Predictions of a model fitted to DFT for possibly hypothetical materials (not first-principles results).

[ML-r2SCAN] RuTcBi4 [#10]: mean interband ε2 from 800 to 2500 nm = 24
[ML-r2SCAN] La2Ni2Cu3 [#2]: mean interband ε2 from 800 to 2500 nm = 41
[ML-r2SCAN+rVV10] AuMo6Se6 [C2/m]: mean interband ε2 from 800 to 2500 nm = 4
[ML-r2SCAN] Mn3Al15Co2 [#81]: mean interband ε2 from 800 to 2500 nm = 36
[ML-r2SCAN] La2Sc3Ga4Ge6Pt5 [P-3m1]: mean interband ε2 from 800 to 2500 nm = 25
[ML-r2SCAN] BaBC [#194]: mean interband ε2 from 800 to 2500 nm = 6
[ML-r2SCAN] Pd2Ti2AlSi [#99]: mean interband ε2 from 800 to 2500 nm = 31
[ML-r2SCAN] YBi2 [#14]: mean interband ε2 from 800 to 2500 nm = 35
[ML-r2SCAN] La2NiCoN2 [#187]: mean interband ε2 from 800 to 2500 nm = 21
[ML-r2SCAN+rVV10] La5Ge4Se [#12]: mean interband ε2 from 800 to 2500 nm = 20
[ML-r2SCAN] La3In6SbPdPt [#216]: mean interband ε2 from 800 to 2500 nm = 39
[ML-r2SCAN] Sc6AuAs2Se3 [C2/m]: mean interband ε2 from 800 to 2500 nm = 24